Learned estimates of DFT results for materials that may not exist (not calculations):

formula	space group	method	CB spin-splitting coefficient α [eV Å]
Zr2Lu2O5Se2	I4/mmm, tetragonal	ML-r2SCAN with spin–orbit coupling	0.0000
potassium dioxodithiomolybdate	P2_1/c, monoclinic	ML-r2SCAN with spin–orbit coupling	0.0000
SrMg3Cl8	I4/mmm, tetragonal	ML-r2SCAN with spin–orbit coupling	0.0000
BeZnMgS3	Pna2_1, orthorhombic	ML-r2SCAN with spin–orbit coupling	0.0557
C12H18FNO3	P2_1, monoclinic	ML-r2SCAN with spin–orbit coupling	0.0202
Al2Po5	C2/c, monoclinic	ML-r2SCAN with spin–orbit coupling	0.0000
C5F5CuIN3O	P2_1, monoclinic	ML-r2SCAN with spin–orbit coupling	0.0844
Sc2PdMnS6	P21/c	ML-r2SCAN with spin–orbit coupling	0.0000